Neural-network predictions for possibly hypothetical materials (not calculations):

1. NiIn₈Zr₃ (Pm): ML-r2SCAN CIELAB lightness L* 79
2. TaAg₂S₄ (P4̄2m): ML-r2SCAN+rVV10 reflectance at a wavelength of 650 nm 13 %
3. CuBGeBr₄ (I4̄): ML-r2SCAN+rVV10 and r2SCAN largest effective transverse piezoelectric coefficient of a clamped film 0.24 C/m2
4. Ag₂V₃Te₂Se₂ (P1̄): ML-r2SCAN 13 component of the elastic stiffness tensor in Voigt notation 38 GPa
5. NbGa₃Hg₃Si₂O₁₄ (P321): ML-r2SCAN largest effective transverse piezoelectric coefficient of a clamped film 0.8 C/m2
6. CrCs₂H₃ (P6₃/mmc): ML-r2SCAN+rVV10 shifted to the HSE06 gap estimated onset–gap separation (E_onset − E_gap) 0.12 eV
7. Zr₂AmEuO₇ (Imma): ML-r2SCAN K/μ 2.0
8. BiLiRb₂As₂ (Cmce): ML-r2SCAN + spin-orbit coupling energy separation of the spin-split conduction bands 0 meV
9. a-Co₆₂Si₁₇B₂₁: ML-r2SCAN (remark: a learned potential made the glass) mean coordination number (MCN) 12
10. Ir₄CoSb (F4̄3m): ML-r2SCAN unscreened Drude ħω_p 3.1 eV
11. MnCu₂Na₆O₆ (R3): ML-r2SCAN density 3.7 g/cm^3
12. CrPdSb₂O₈F₂ (P1̄), at 300 K: ML-r2SCAN+U 90% quantile of the κ_L-weighted phonon frequency distribution 197 cm-1
13. O₂SbBr₂F₆ (P1̄): ML-r2SCAN+rVV10 shifted to the HSE06 gap theoretical maximum power conversion efficiency of a 0.5 μm thick solar cell from direct absorption 16 %
14. pyrochlore Ni₂Hg₂OF₆: ML-r2SCAN+U F_vib(200 K) 30 meV per atom
15. technetium trifluoride (Pmmn): ML-r2SCAN+rVV10 theoretical minimum κ_L 0.8 W/(m·K)
16. CaCu3Cr2As2O12 (Pn-3): ML-r2SCAN Weiss constant θ -134 K
17. Mg₃Al₄Cu₄ (Immm): ML-r2SCAN hyperbolic window width 0.00 eV
18. ZnO(0001̄)–V₅Si₃ interface: ML-r2SCAN with HSE06 band edges (remark: this method failed a lab check) hole barrier height 2.4 eV
19. Al₂KRbBr₈ (R3̄): ML-r2SCAN electronic band gap at the r2SCAN level without SOC 5.1 eV
20. GdRhO3 (Pnma): ML-r2SCAN+U largest atomic magnetic moment 7 Bohr magnetons
21. SnScLa₂O (P4/mmm): ML-r2SCAN smallest intraband plasma frequency 2.9 eV
22. Sc₈GePo₃Te₄ (R3̄m): ML-r2SCAN lowest unscreened intraband plasma energy over electric-field directions 2.7 eV
23. IrCu3Ga4 (P4/mmm): ML-r2SCAN optical absorption per unit volume of a small spherical particle in water between 700 and 1350 nm 3.3 μm²/μm³
24. InMnAgSe₃ (Cm): ML-r2SCAN+rVV10 44 component of the elastic stiffness tensor in Voigt notation 15 GPa